orthorhombic Rh₂GeS₅ [Pnnm] by ML-r2SCAN+rVV10 -> energy of formation -0.53 eV per atom
monoclinic InAsSe₃ [C2/m] by ML-DFT (r2SCAN) -> energy of formation -0.35 eV per atom
La2Sc7Al6N15 [R-3] by ML-DFT (r2SCAN) -> energy of formation -1.71 eV per atom
Sc4MgTe [Pnma] by ML-DFT (r2SCAN) -> energy of formation -0.42 eV per atom
Ba3Sr2Y7 [P2/m] by ML-DFT (r2SCAN) -> energy of formation 0.10 eV per atom
triclinic Mo₂FeO₅ [P1̄] by ML-r2SCAN+U+rVV10 -> energy of formation -1.87 eV per atom
orthorhombic AuPt₄Ir [Pmmm] by ML-DFT (r2SCAN) -> energy of formation 0.07 eV per atom
orthorhombic Y₂RhAgAl₄ [Amm2] by ML-DFT (r2SCAN) -> energy of formation -0.69 eV per atom
trigonal FeSc₂TaS₆ [P3̄1m] by ML-r2SCAN+rVV10 -> energy of formation -1.52 eV per atom
cubic Li₉Tl₃Bi₄ [Pm3̄m] by ML-r2SCAN+rVV10 -> energy of formation -0.43 eV per atom
monoclinic Y₃Co₂Fe₄ [C2/m] by ML-DFT (r2SCAN) -> energy of formation 0.00 eV per atom
monoclinic KGd₃V₄O₁₂ [Pm] by ML-DFT (r2SCAN) -> energy of formation -3.09 eV per atom
orthorhombic Ba₄In₃Al [Pmm2] by ML-DFT (r2SCAN) -> energy of formation -0.45 eV per atom
ZrIrIn5 [P4/mmm] by ML-DFT (r2SCAN) -> energy of formation -0.32 eV per atom
Cs2MnI5 [P4/mmm] by ML-r2SCAN+U+rVV10 -> energy of formation -1.17 eV per atom
TbV15B14N2 [P-4] by ML-optB86b-vdW -> energy of formation -0.87 eV per atom
tetragonal Ca₄Pt₇Au₆ [P4̄b2] by ML-DFT (r2SCAN) -> energy of formation -0.64 eV per atom
tetragonal Ca₃Hf₂O₇ [I4/mmm] by ML-hybrid DFT (HSE06) -> energy of formation -3.32 eV per atom
monoclinic Zr₄TiRuS₄O₂ [P2₁/c] by ML-DFT (r2SCAN) -> energy of formation -2.04 eV per atom
monoclinic Ag₂₃TlSb₈O₃₂ [Cm] by ML-hybrid DFT (HSE06) -> energy of formation -0.64 eV per atom
rhombohedral Y₄Cu₄SiNiGe₅ [R3] by ML-DFT (PBEsol) -> energy of formation -0.68 eV per atom
cubic Co₂₀Ga₃B₆ [Fm3̄m] by ML-DFT (r2SCAN) -> energy of formation -0.12 eV per atom
monoclinic Gd₂MgZrO₆ [P2₁/c] by ML-r2SCANh -> energy of formation -3.62 eV per atom
Zr6AlZnBi2Ru8 [Pm] by ML-r2SCAN+rVV10 -> energy of formation -0.55 eV per atom
triclinic LuInGa₂O₆ [P1] by ML-DFT (r2SCAN) -> energy of formation -2.45 eV per atom
tetragonal Ca₂Zn₄InMg₃ [P4̄m2] by ML-DFT (r2SCAN) -> energy of formation -0.20 eV per atom
orthorhombic CuLaV₂O₅F [Pmma] by ML-DFT (r2SCAN) -> energy of formation -2.77 eV per atom
monoclinic Y₂Hf₄O₁₁ [Cm] by ML-DFT (r2SCAN) -> energy of formation -3.81 eV per atom
cubic zirconium monotelluride (ZrTe) [Fm3̄m] by ML-DFT (r2SCAN) -> energy of formation -0.69 eV per atom
NbMo5Zn2 [I4/mmm] by ML-DFT (r2SCAN) -> energy of formation 0.01 eV per atom
cubic VCoGa₂ [Fm3̄m] by ML-DFT (r2SCAN) -> energy of formation -0.17 eV per atom
triclinic FeIn₇V₈O₂₈ [P1] by ML-r2SCAN+U -> energy of formation -2.17 eV per atom